Properties predicted by machine learning for possibly hypothetical materials

Q: What does ML-HSE06 give for the point defect Mn_{In} in CdInPS (space group R3m) (remark: further charges may be stable)?
A: The (-1/0) charge transition level above the VBM is 0.44 eV.

Q: What does ML-DD-RSH-CAM give for the point defect N_{O} in Ba2GaNbO6 (space group Fm-3m) (remark: further charges may be stable)?
A: The (-1/0) charge transition level above the VBM is 2.43 eV.

Task: estimate the ML-r2SCAN with HSE06 band edges result for the point defect W_{Ta} in Ba2InTaO6 (space group P2_1/c) (remark: further charges may be stable).
Answer: (-1/0) charge transition level above the VBM 4.44 eV

Q: What does ML-r2SCAN+rVV10 with HSE06 band edges give for Se on Te's site in Pb3TeSe2 (space group P-3m1) (remark: further charges may be stable)?
A: The (-1/0) charge transition level above the VBM is 0.94 eV.

Task: estimate the ML-r2SCAN with HSE06 band edges result for the point defect Al_{Si} in Mg2SiO4 (space group Cmc2_1) (remark: further charges may be stable).
Answer: (-1/0) charge transition level above the VBM 1.32 eV

Task: estimate the ML-HSE06 result for Dy on Ru's site in ZrRuI6 (space group P31m) (remark: further charges may be stable; 4f levels left out).
Answer: (-1/0) charge transition level above the VBM 1.81 eV

Task: estimate the ML-DD-RSH-CAM result for the point defect Be_{Si} in ordered Si0.5Ge0.5As0.75P0.25 (space group C2) (remark: further charges may be stable).
Answer: (-1/0) charge transition level above the VBM 0.07 eV

Task: estimate the ML-HSE06 result for the point defect Y_{Sb} in SbYO4 (space group I4_1/amd) (remark: further charges may be stable).
Answer: (-1/0) charge transition level above the VBM 1.27 eV

Q: What does ML-r2SCAN with HSE06 band edges give for the point defect O_{F} in Ca2GeO3F2 (space group P4/nmm) (remark: further charges may be stable)?
A: The (-1/0) charge transition level above the VBM is 1.48 eV.

Q: What does ML-r2SCAN+rVV10 with HSE06 band edges give for the point defect Ir_{Se} in CsAsSe2 (space group Pbca) (remark: further charges may be stable)?
A: The (-1/0) charge transition level above the VBM is 1.01 eV.

Q: What does ML-HSE06 give for the point defect V_{Mn} in MgMn3GeSe2 (space group P4/nmm) (remark: further charges may be stable)?
A: The (-1/0) charge transition level above the VBM is 0.38 eV.

Q: What does ML-r2SCAN+rVV10 with HSE06 band edges give for the point defect P_{Cd} in CdInPSe (space group Pmn2_1) (remark: further charges may be stable)?
A: The (-1/0) charge transition level above the VBM is 1.28 eV.

Task: estimate the ML-HSE06 result for the point defect Al_{Si} in y-Y2Si2O7 (remark: further charges may be stable).
Answer: (-1/0) charge transition level above the VBM 1.01 eV

Q: What does ML-HSE06 give for the point defect Ru_{Sn} in YCuSnS3 (space group Ama2) (remark: further charges may be stable)?
A: The (-1/0) charge transition level above the VBM is 1.25 eV.

Task: estimate the ML-r2SCAN with HSE06 band edges result for Mn on In's site in In2O3 (space group Ia-3) (remark: further charges may be stable).
Answer: (-1/0) charge transition level above the VBM 2.67 eV

Q: What does ML-HSE06 give for the point defect N_{i} in RbVN2 (space group I-42d) (remark: further charges may be stable)?
A: The (-1/0) charge transition level above the VBM is 1.65 eV.

Task: estimate the ML-r2SCAN with HSE06 band edges result for the point defect C_{S} in CdS (space group F-43m) (remark: further charges may be stable).
Answer: (-1/0) charge transition level above the VBM 1.45 eV

Task: estimate the ML-DD-RSH-CAM result for the point defect H_{i} in ZnTiO3 (space group R-3) (remark: further charges may be stable).
Answer: (-1/0) charge transition level above the VBM 5.06 eV

Q: What does ML-DD-RSH-CAM give for the point defect As_{Si} in MgSiP2 (space group Pna2_1) (remark: further charges may be stable)?
A: The (-1/0) charge transition level above the VBM is 2.10 eV.

Q: What does ML-HSE06 give for the point defect As_{O} in Mg9Te2P8S6O24 (space group P2_12_12) (remark: further charges may be stable)?
A: The (-1/0) charge transition level above the VBM is 1.49 eV.

Q: What does ML-r2SCAN with HSE06 band edges give for substitutional vanadium on the Zr site in ordered Zr0.75Ti0.25O2 (space group I-42m) (remark: further charges may be stable)?
A: The (-1/0) charge transition level above the VBM is 2.99 eV.

Q: What does ML-HSE06 give for the point defect v_{Sb} in BaVSbO6 (space group P-31c) (remark: further charges may be stable)?
A: The (-1/0) charge transition level above the VBM is 2.02 eV.

Q: What does ML-r2SCAN with HSE06 band edges give for V on Rh's site in Sr2RhTaO6 (space group I4/m) (remark: further charges may be stable)?
A: The (-1/0) charge transition level above the VBM is 2.79 eV.

Task: estimate the ML-r2SCAN with HSE06 band edges result for the point defect Sb_{Ca} in CaHg2Sb2 (space group I4_1/amd) (remark: further charges may be stable).
Answer: (-1/0) charge transition level above the VBM 0.49 eV

Task: estimate the ML-HSE06 result for substitutional vanadium on the Pb site in CdPb2O5 (space group Cmcm) (remark: further charges may be stable).
Answer: (-1/0) charge transition level above the VBM 1.72 eV

Q: What does ML-r2SCAN with HSE06 band edges give for N on O's site in Sc2O3 (space group C2/m) (remark: further charges may be stable)?
A: The (-1/0) charge transition level above the VBM is 1.72 eV.

Q: What does ML-DD-RSH-CAM give for the point defect Nb_{Mo} in ZnMo2O7 (space group P2_1) (remark: further charges may be stable)?
A: The (-1/0) charge transition level above the VBM is 3.57 eV.

Q: What does ML-HSE06 give for N on S's site in SnS2 (space group R-3m) (remark: further charges may be stable)?
A: The (-1/0) charge transition level above the VBM is 1.36 eV.

Task: estimate the ML-DD-RSH-CAM result for the point defect Sn_{Te} in Cu2CdGeTeSe3 (space group Cm) (remark: further charges may be stable).
Answer: (-1/0) charge transition level above the VBM 0.93 eV

Q: What does ML-r2SCAN with HSE06 band edges give for the point defect Sn_{Sb} in ZrRhSb (space group F-43m) (remark: further charges may be stable)?
A: The (-1/0) charge transition level above the VBM is 0.00 eV.

Task: estimate the ML-r2SCAN with HSE06 band edges result for F on S's site in Cu3VS4 (space group P-43m) (remark: further charges may be stable).
Answer: (-1/0) charge transition level above the VBM 1.70 eV

Q: What does ML-r2SCAN with HSE06 band edges give for the point defect Si_{N} in Hf2N2S (space group P-3m1) (remark: further charges may be stable)?
A: The (-1/0) charge transition level above the VBM is 1.62 eV.